Surrogate-model predictions

We ran ML-estimated HSE06 on the C_Ga-Cr_i pair in α-GaN and found that its fixed-charge binding energy for C_Ga(+1) + Cr_i(0) → C_Ga–Cr_i(+1) is 2.25 eV. We ran ML-estimated HSE06 on S in place of one O atom beside substitutional P on the O sublattice in hexagonal La2O3 and found that its binding energy with pair and constituents neutral is 0.62 eV. When Y substituting for Hf in the first coordination shell of Ba at a site normally held by Hf in polar orthorhombic HfO2 is calculated with ML-predicted HSE06, the binding energy (positive if they attract) (Ba_Hf(0) + Y_Hf(-1) → Ba_Hf–Y_Hf(-1)) is 0.15 eV. We ran ML-predicted HSE06 on Te on the O sublattice immediately neighbouring Y occupying one Zr site in monoclinic ZrO2 and found that its reaction energy gain for Te_O(+4) + Y_Zr(-1) → Te_O–Y_Zr(+3) is 1.25 eV. When the In_Be-Fe_i complex in bromellite (BeO) is calculated with ML-HSE06, the energy released by the reaction In_Be(+1) + Fe_i(+2) → In_Be–Fe_i(+3) is -1.53 eV. We ran estimated HSE06 on Ge on Si's site next to Pd on Si's site in silicon and found that its binding energy for Ge_Si(0) + Pd_Si(+1) → Ge_Si–Pd_Si(+1) is 0.07 eV. We ran ML-predicted HSE06 on Be at a Si site next to an extra, interstitial N atom in 4H-SiC in P63mc and found that its E_B (neutral) is 3.46 eV. When the Ag_Ga-Fe_Ga pair in β-Ga2O3 is calculated with estimated HSE06, the fixed-charge binding energy (q = 0) is 0.24 eV. We ran estimated HSE06 on one Ti atom in place of a host W atom with H at an interstitial site as its nearest neighbour in tungstenite (WS2) in P63/mmc and found that its binding energy of the -1 complex is 1.44 eV. When substitutional As on the O site with Si on the Zn sublattice as its nearest neighbour in wurtzite ZnO is calculated with estimated HSE06, the binding energy of the complex formed via As_O(-1) + Si_Zn(+2) → As_O–Si_Zn(+1) is 1.49 eV. When Be on Hf's site next to Sr on Hf's site in HfZrO4 in Pc (an ordered alloy) is calculated with ML-estimated HSE06, the charge-neutral pair binding energy is 2.07 eV. When the O_i defect with substitutional Be on the Zn site as its nearest neighbour in InGaZnO4 in P2/m (an ordered alloy) is calculated with estimated HSE06, the complex binding energy, Be_Zn(0) + O_i(-2) → Be_Zn–O_i(-2) is 0.28 eV.